| crystal | space group | method | result |
|---|---|---|---|
| Sc4CaPd2Ag | R-3m, #166 | ML-r2SCAN | −Re(ε)/Im(ε) at a wavelength of 633 nm 0.43 |
| Lu(HSeO2)3 | R3m, #160 | ML-r2SCAN | phonon free energy at 298 K 81 meV per atom |
| V4CoPd5 | P4/mmm, #123 | ML-r2SCAN | solar absorptance at zero transmittance 35.1 % |
| CaNiTeO6 | P312, #149 | ML-r²SCAN+U | max. longitudinal piezo voltage constant g 25 mV m/N |
| Sr7Hf(BO3)6 | R-3, #148 | ML-r2SCAN | phonon free energy at 100 K 83.7 meV per atom |
| YCa2H7 | P41212, #92 | ML-r²SCAN and PBEsol+U | 44 component of the elastic stiffness tensor in Voigt notation 42.1 GPa |
| Fe2RuAu | P4/mmm, #123 | ML-r2SCAN | λ at the reflectance dip 519 nm |
| CaAu | Pnma, #62 | ML-r2SCAN | unscreened free-carrier plasma energy ħω_p 4.19 eV |
| PbTc2O3F6 | P-3m1, #164 | ML-r2SCAN | c_v at 298 K 0.424 J/(g K) |
| Cs2MoBr5Cl | I4mm, #107 | ML-r²SCAN+rVV10 | estimated band gap with SOC 0.52 eV |
| ScTaInRh | F-43m, #216 | ML-r2SCAN | cohesion energy calculated with SO coupling 5.13 eV/atom |
| Ti2AlPd | P4/mmm, #123 | ML-r2SCAN | width of the energy range where the principal components of Re ε differ in sign 0.000 eV |